{"compound": "Pd2W3Ta4", "space_group": "I4/mmm", "system": "(103) surface", "method": "ML-r²SCAN", "E_vac − E_F [eV]": 4.29}
{"compound": "glassy Sn-Ga-In-Ta-O (cation ratio Sn:Ga:In:Ta = 31:26:26:17)", "method": "ML-r2SCAN+rVV10", "remark": "a learned potential made the glass", "gravimetric density [g/cm^3]": 6.70}
{"compound": "K2UO2Br4", "space_group": "C2/m", "method": "ML-r2SCAN+rVV10", "enthalpy of formation [eV/atom]": -2.22}
{"compound": "Zr", "space_group": "P63/mmc", "system": "dilute Sn impurity", "method": "ML-r²SCAN", "enthalpy of dissolution of the solute from its elemental form [eV]": -1.29}
{"compound": "Pt2Si in contact with 6H-SiC(000-1)", "method": "ML-r2SCAN with HSE06 band edges", "remark": "this method failed a lab check", "Schottky barrier height for electrons [eV]": 0.95}
{"compound": "SiGe (43.75% Ge)–SiSn (9.375% Sn) heterointerface on a (001) AlAs substrate", "method": "ML-HSE06+SOC", "remark": "this method failed a lab check", "conduction band step from Si0.5625Ge0.4375 to Si0.90625Sn0.09375 [eV]": -0.15}
{"compound": "Ca3AsN", "space_group": "P63/mmc", "method": "ML-r2SCAN+rVV10", "effective mass of electrons [m_0]": 0.38}
{"compound": "NaCoO2", "space_group": "R-3m", "method": "ML-HSE", "high-frequency dielectric constant ε_∞": 4.52}